Estimates for ideal, clean interfaces

estimated r²SCAN+rVV10 gives Pd(001)/MgF2(101) (remark: this method failed a lab check: a work of adhesion's change between two substrates) a work of separation of 0.61 J/m².